Estimated by a model fitted to DFT

1. cubic Laves phase PrPt2(110) on top of cubic ZrRh3(110): estimated r2SCAN+rVV10 work of separation 4.22 J/m^2
2. hexagonal YGa2(11-20) on top of tetragonal Mn2Au(110): estimated r2SCAN+rVV10 work of separation 2.41 J/m^2